ML estimates for possibly hypothetical materials:

Fe₃Co/amorphous HfO₂; ML-r2SCAN meta-GGA (remark: a learned potential made the glass; this method failed a lab check); effective metal work function 4.2 eV